Learned estimates of DFT results (not first-principles results):

The (21-30) surface of Ru2NbAl (P-3m1) was studied in ML-r2SCAN+rVV10, where its surface energy equals 3.14 J/m2.
Within ML-r2SCAN+rVV10, MoS2 monolayer on a ZrTe2 electrode is found to have a unrelaxed work of separation of 0.26 J/m².
CaGa2O4 (P-1) was studied in ML-HSE06, where its electronic permittivity equals 3.07.
Within ML-r2SCAN, Sr4LiCr4Cu3Se12 (Cmcm) is found to have a predicted band gap of 0.00 eV.
the Zn0.375Cd0.625Se/InSb heterojunction, strained to GaSb (001) was studied in ML-HSE06 + SOC (remark: this method failed a lab check), where its hole barrier from the first layer into the second equals -1.62 eV.
Within ML-r2SCAN, Ca2IrSi3 (Fmmm, #69) is found to have a shear modulus of 44.9 GPa.
Within ML-r2SCAN+U+rVV10, SrMnO2Cl (Cmcm, #63) is found to have a formation energy of -2.58 eV/atom.
A neutral Vac_Mn center in Zn2MnWS6 (P1, #1) (Mn-rich growth conditions) was studied in ML-r2SCAN+rVV10, where its formation energy equals 3.38 eV.
Within ML-r2SCAN with HSE06 band edges, a Vac_S center in ullmannite-type BiIrS (in the growth environment that most promotes this defect) (remark: further charges may be stable) is found to have a formation energy with Fermi level in mid gap of 2.41 eV.
Within ML-r2SCAN, the (111) face of CsY3F10 (Fm-3m, #225) is found to have an ionization energy of 8.50 eV.
Within ML-r2SCAN+rVV10, P4/mmm NbRu(101) on P63/mmc Zr(0001) (remark: this method failed a lab check) is found to have a work of separation of 4.39 J/m².
KErTe2 (10-14) [R-3m]/Dy2O3 (110) [Ia-3] was studied in ML-r2SCAN+rVV10 with HSE06 band edges (remark: 4f levels left out), where its valence offset (film less substrate) equals 2.92 eV.
Within ML-r2SCAN+rVV10, a film of Rh2O3 (100) [Pbcn] on GaP (110) [F-43m] (remark: this method failed a lab check) is found to have a work of separation of 1.92 J/m².
Within ML-r2SCAN, the (001) surface of TiCdAl2As4 (I-4) is found to have a surface energy of 0.85 J/m2.
the Th (110) [Fm-3m]/Al5C3N (0001) [P63/mmc] interface was studied in ML-r2SCAN+rVV10 with HSE06 band edges (remark: this method failed a lab check), where its electron barrier equals 0.41 eV.
Within ML-r2SCAN, Ir3PtGaGe3 (Pm, #6) is found to have a formation energy of -0.39 eV/atom.